Rough figures, taken from calculations and perturbed at random

Compound	Symmetry	System	Theory	Remark	Result
monoclinic ZrO2	-	Hf_Zr-Ti_Zr complex	approximate HSE06	-	binding energy of the complex formed via Hf_Zr(0) + Ti_Zr(+1) → Hf_Zr–Ti_Zr(+1) -0.43 eV
4H-SiC	-	Cl in place of one C atom next to P in place of one C atom	approximate HSE06	-	ε(+2/+1) referenced to the valence band edge 2 eV
bixbyite In2O3	Ia-3	substitutional Zr on the In site immediately neighbouring C occupying one O site	approximate HSE06	C_O–Zr_In(+2) has rearranged away from the named sites	ε(+2/0) − E_V 2.84 eV
fluorite CaF2	-	interstitial Ge atom with charge +2	approximate r2SCAN	r2SCAN's barrier changed by -0.34 eV from the smaller supercell to the larger, so it may not be converged in the cell's size	kinetic barrier to long-range diffusion (in all three dimensions) 1.42 eV
diamond cubic Si	-	complex of gallium substituting for silicon and a platinum atom occupying a silicon site	approximate HSE06	-	energy lowering upon pairing, Ga_Si(-1) + Pt_Si(0) → Ga_Si–Pt_Si(-1) 0.26 eV
germanium	-	complex of substitutional S on the Ge sublattice and a Sn_Ge substitution	approximate HSE06	-	complex binding energy with E_F at mid-gap 0.16 eV
α-Al2O3	R-3c	C_O-H_i pair	approximate HSE06	the host may rearrange around C_O–H_i(-3)	binding energy associated with C_O(-2) + H_i(-1) → C_O–H_i(-3) -0.01 eV
monoclinic HfO2	P21/c	1NN complex of one Zr atom in place of a host Hf atom with Si occupying one Hf site	approximate HSE06	-	reaction energy gain for Si_Hf(-1) + Zr_Hf(0) → Si_Hf–Zr_Hf(-1) 0.33 eV
bixbyite Sc2O3	-	Si-on-Sc substitution in the first coordination shell of Si substituting for Sc	approximate HSE06	some electrons of Si_Sc–Si_Sc(-4) may be the host's own	binding energy of the -4 complex 1.36 eV
BeO	-	interstitially diffusing N in the -1 charge state, wurtzite	approximate HSE06	-	rate-limiting migration barrier (in all three dimensions) 1.66 eV
Ti	-	Cr on Ti moving with a neighbouring V_Ti, hcp	approximate r2SCAN	-	energy barrier for diffusion (excluding formation) (within the (0 0 1) plane) 0.64 eV
Mo	-	Si on the Mo site paired with a Mo vacancy, bcc	approximate r2SCAN	-	energy barrier for diffusion (excluding formation) (in all three dimensions) 1.88 eV